| compound | space group | case | method | remark | result |
|---|---|---|---|---|---|
| La3AsTe2 | P-3m1 | - | ML-PBEsol + SOC | - | phonon-limited resistivity at 300 K 24.5 μΩ cm |
| CrMn3O6 | R-3 | - | ML-r²SCAN | - | shear modulus 86 GPa |
| TlSiS2 | Pnma | substitutional Br on the S site (Br(S)), in the growth regime where the defect forms most readily | ML-r2SCAN+rVV10 with HSE06 band edges | further charges may be stable | formation energy with Fermi level in mid gap 0.72 eV |
| BiGeSe4 | P21212 | - | ML-r2SCAN+rVV10 | - | hole mass 1.57 m_e |
| Th4NCSb2(10-10) surface | P-3m1 | - | ML-r²SCAN | - | work function 3.65 eV |
| ZrCrTe4 | Pmmm | - | ML-HSE06 | - | predicted band gap 0.00 eV |
| RuV3 | Pm-3n | Ru–V antisite pair, charge: 0 | ML-r²SCAN | - | energy to exchange two nearby atoms 0.99 eV |
| silicon covered by a-CaHfO3 | - | - | ML-r2SCAN with hybrid band edges | a learned potential made the glass; this method failed a lab check | electron barrier 1.61 eV |
| amorphous SiO2/HfO2 gate stack with 50% Lu–50% Ta oxide dipole layer | - | - | ML-r²SCAN | a learned potential made the glass; this method failed a lab check; the HfO2 is largely crystalline | threshold shift -0.075 V |
| GaSm3S6 | Cmc21 | - | ML-HSE06 | 4f levels left out | predicted band gap 2.97 eV |
| PdMgY | P-62m | - | ML-r²SCAN | - | phonon-limited resistivity at 300 K 57 μΩ cm |
| NiZnY2O6(0001) surface | R-3 | from the bulk band edges | ML-HSE06 | - | ionization energy 6.77 eV |
| K3Li2USeS4 | P2/c | (21-1) surface | ML-r²SCAN | - | surface energy 0.33 J/m² |
| Ca2Zn5Ga3 | P-3 | - | ML-r²SCAN | - | bulk modulus 61 GPa |
| β-Al1.25In0.5Ga0.25O3/β-Al0.5Ga1.5O3, strained to β-Al0.75Ga1.25O3 (010) | - | - | an ML model of a dielectric-dependent hybrid + SOC | this method failed a lab check | hole barrier from the first layer into the second -0.17 eV |
| monolayer PbI2 on RhTe2 | - | - | ML-r2SCAN+rVV10 with HSE06 band edges | this method failed a lab check | electron barrier 0.78 eV |
| amorphous SiO2/HfO2 gate stack with 75% Pr–25% Sc oxide dipole layer | - | - | ML-r²SCAN | a learned potential made the glass; this method failed a lab check; the HfO2 is largely crystalline | threshold shift -0.518 V |
| melt-quenched amorphous Ta0.8Zr0.17Hf0.03O2.4 | - | - | ML-r2SCAN+rVV10 | a learned potential made the glass | Young's modulus 98 GPa |
| MoPdRh2Sc4 | R-3m | - | ML-r²SCAN | - | plasma frequency 4.07 eV |
| GaAs0.25Sb0.75/In0.3125Ga0.6875As0.0625Sb0.9375, strained to GaAs (001) | - | - | ML-HSE06 + SOC | this method failed a lab check | electron barrier from the first layer into the second -0.21 eV |
| VPbLi2O5 | P4/nmm | - | ML-r2SCAN+U and HSE06 | - | static dielectric constant 16.7 |
| iron vanadate (FeVO4) | C2/m | - | ML-r2SCAN+U and HSE06 | - | static dielectric constant 22.8 |
| melt-quenched amorphous Ga0.37Nb0.26In0.2Sn0.17O1.845 | - | - | ML-r²SCAN | a learned potential made the glass | static dielectric constant 15.3 |
| Ir3Ra2O8 | C2/m | - | ML-PBEsol+U | without LO-TO splitting | highest zone-center phonon 625 cm⁻¹ |